crystal & symmetry & functional & highest piezoelectric harvester figure of merit [GPa] \\
\hline
Cs$_{2}$S$_{2}$ & No. 189 & ML-r2SCAN+rVV10 and r2SCAN & 0.17 \\